Estimated by a model fitted to DFT

When C on O's site next to interstitial F in monoclinic Ga2O3 is calculated with surrogate HSE06, the Fermi-level-dependent binding energy at the conduction band's bottom is -0.1 eV.